| crystal | symmetry | functional | estimated smallest direct gap [eV] |
|---|---|---|---|
| AuBaO2 | R-3m, #166 | ML-DFT (r2SCAN) | 1.20 |
| LiGeSe2 | P-1, #2 | ML-DFT (r2SCAN) | 1.69 |
| CsGaW2O8 | R-3m, #166 | ML-DFT (r2SCAN) | 5.09 |
| Ag2Cr3TaS8 | P2/m | ML-DFT (r2SCAN) | 0.45 |